1. Ba3Ga3Ge2TaO14 in P-4, tetragonal, Rb incorporated on the Ba sublattice: ML-r²SCAN with HSE06 band edges (remark: further charges may be stable) (0/−) defect level above the top of the valence band 1.4 eV
2. amorphous Ge24Sb11Se65: ML-r²SCAN+rVV10 (remark: a learned potential made the glass) Young's modulus 16 GPa
3. amorphous Si12.8La9.1Ta7.7Ti4O66.4: ML-HSE (remark: a learned potential made the glass) estimated E_g including tail states 4.8 eV
4. orthorhombic SrZrO3(001)/rhombohedral Al2O3(01-12) interface: ML-r²SCAN+rVV10 with HSE06 band edges valence-band edge of the film above that of the substrate 0.1 eV